Machine-learning estimates, not calculations

ML-predicted HSE06 predicts that Ta substituting for Hf next to the I-on-O substitution in m-HfO2 has a binding energy (positive if they attract) (I_O(-1) + Ta_Hf(0) → I_O–Ta_Hf(-1)) of 1.02 eV.
ML-HSE06 predicts that a nearest-neighbor pair of an O atom at an interstitial site and interstitial F in α-quartz SiO2 has a fixed-charge binding energy (q = 0) of 1.91 eV.
surrogate HSE06 gives one Na atom in an interstitial position immediately neighbouring substitutional Sc on the Ti site in rutile TiO2 a defect-pair binding energy for Sc_Ti(-1) + Na_i(+1) → Sc_Ti–Na_i(0) of 0.03 eV.
ML-predicted HSE06 gives a vacant O site directly beside a single Se atom replacing O in theta-Al2O3 (C2/m) an association energy for Se_O(+2) + v_O(+2) → Se_O–v_O(+4) of -1.14 eV.